These calculated values have been blurred a little, so none is exact

A defect pair of a Be substitutional on Si and an Al substitutional on Si in 4H-silicon carbide [P63mc] was studied in approximate HSE06 hybrid DFT, where its E_bind (Al_Si′ + Be_Si^{×} ⇌ (Al_Si–Be_Si)′, energy released on pairing) equals -0.3 eV.
A defect pair of a Ti substitutional on In and a Mg substitutional on In in bixbyite indium oxide was studied in approximate HSE06 hybrid DFT, where its E_bind (n-type limit, EF = Ec, energy released on pairing) equals 0.39 eV.